Surrogate-model predictions

PtSn2 (111) on top of Fe3Si (110)
functional: ML-predicted r2SCAN+rVV10
work of separation: 2.06 J/m²

RuO2 (110) on top of YB2 (10-11)
functional: ML-predicted r2SCAN+rVV10
work of separation: 3.47 J/m²

Fddd TiGe2(010) on P63/mmc Zr2InN(0001)
functional: ML-predicted r2SCAN+rVV10
work of separation: 3.55 J/m²

Cu (111) on top of MgCN2 (01-12)
functional: ML-predicted r2SCAN+rVV10
remark: this method failed a lab check: work of separation
work of separation: 0.63 J/m²

HfN (100) on top of LaN (100)
functional: ML-predicted r2SCAN+rVV10
remark: this method failed a lab check: work of separation
work of separation: 1.97 J/m²

Fd-3m LaNi2(111) on I41md TaP(101)
functional: ML-predicted r2SCAN+rVV10
work of separation: 3.05 J/m²

K2Te (110) on top of BP (110)
functional: ML-predicted r2SCAN+rVV10
work of separation: 0.58 J/m²

ZrB12 (100) on top of LaMg3 (100)
functional: ML-predicted r2SCAN+rVV10
work of separation: 3.29 J/m²

CoB (110) on top of Pt2Ge3 (001)
functional: ML-predicted r2SCAN+rVV10
work of separation: 2.93 J/m²

ZrIr3 (100) on top of CoGe (001)
functional: ML-predicted r2SCAN+rVV10
work of separation: 4.9 J/m²

Ni (100) on top of Ca2AsI (0001)
functional: ML-predicted r2SCAN+rVV10
remark: this method failed a lab check: work of separation
work of separation: 0.55 J/m²

AlInAs2 (112) [zincblende (110)] on top of SrF2 (110)
functional: ML-predicted r2SCAN+rVV10
work of separation: 0.9 J/m²

InI (010) on top of CaCl2 (100)
functional: ML-predicted r2SCAN+rVV10
work of separation: 0.15 J/m²

CuSe2 (101) on top of Ti2AlC (0001)
functional: ML-predicted r2SCAN+rVV10
work of separation: 4.49 J/m²

Fm-3m VN(100) on I4/mcm W2B(001)
functional: ML-predicted r2SCAN+rVV10
work of separation: 4.1 J/m²

Im-3m K(100) on P-6m2 NbN(10-11)
functional: ML-predicted r2SCAN+rVV10
work of separation: 0.78 J/m²

PrPt2 (100) on top of HfMo2 (110)
functional: ML-predicted r2SCAN+rVV10
work of separation: 4.09 J/m²

Cr (100) on top of Li2Se (110)
functional: ML-predicted r2SCAN+rVV10
remark: this method failed a lab check: work of separation
work of separation: 0.91 J/m²

Ca (111) on a Ga2O3 (0001) (corundum type) substrate
functional: ML-predicted r2SCAN+rVV10
remark: this method failed a lab check: a work of adhesion's change between two substrates
work of separation: 2.51 J/m²

AlN (11-20) on top of Sr2Ge (001)
functional: ML-predicted r2SCAN+rVV10
work of separation: 1.01 J/m²

Fe3C (010) on top of MgO2H2 (0001)
functional: ML-predicted r2SCAN+rVV10
remark: this method failed a lab check: work of separation
work of separation: 0.49 J/m²

C2/m CoGe(001) on Fm-3m MgS(100)
functional: ML-predicted r2SCAN+rVV10
remark: this method failed a lab check: work of separation
work of separation: 1.64 J/m²

NiAl (110) on a CrB-structured VB (111) substrate
functional: ML-predicted r2SCAN+rVV10
remark: this method has passed no lab check, and failed one on pairs that react
work of separation: 3.92 J/m²

HgPo (100) on top of ZnGa2Te4 (100)
functional: ML-predicted r2SCAN+rVV10
remark: this method failed a lab check: work of separation
work of separation: 0.32 J/m²

Fm-3m Cu(100) on Pca21 ZrO2(210)
functional: ML-predicted r2SCAN+rVV10
remark: this method failed a lab check: work of separation
work of separation: 1.2 J/m²

HfIr3 (100) on top of RuS2 (100)
functional: ML-predicted r2SCAN+rVV10
remark: this method failed a lab check: work of separation
work of separation: 3.52 J/m²

Nb5Si3 (100) on top of TmIn3 (100)
functional: ML-predicted r2SCAN+rVV10
work of separation: 2.91 J/m²

BaZrO3 (110) on top of K2Te (110)
functional: ML-predicted r2SCAN+rVV10
work of separation: 0.74 J/m²

LaRh2 (110) on top of TmNiSb (110)
functional: ML-predicted r2SCAN+rVV10
remark: this method failed a lab check: work of separation
work of separation: 2.65 J/m²

P42/nmc HfO2(001) on Pm-3m CsCl(110)
functional: ML-predicted r2SCAN+rVV10
work of separation: 0.45 J/m²

α-W (110) on top of hexagonal YSi2 (10-11)
functional: ML-predicted r2SCAN+rVV10
work of separation: 3.75 J/m²

ZrC (100) on top of Fe3Al2Si4 (021)
functional: ML-predicted r2SCAN+rVV10
work of separation: 2.58 J/m²